Sc₃In₃CoPd₃Au₂ (P4̄2m, No. 111); ML-r2SCAN meta-GGA (remark: without LO-TO splitting); top zone-centre optical mode 213 cm^-1
Ba₃NbAs₃O (P1̄, No. 2); ML-r2SCAN+rVV10 (remark: without LO-TO splitting); top zone-centre optical mode 670 cm^-1
Hf₄Ni₇Ge₆ (Im3̄m, No. 229); ML-r2SCAN meta-GGA (remark: without LO-TO splitting); top zone-centre optical mode 281 cm^-1
Mg₄ZnGa₄Sn₂O₁₅ (P2₁, No. 4); ML-PBE0 (remark: without LO-TO splitting); top zone-centre optical mode 739 cm^-1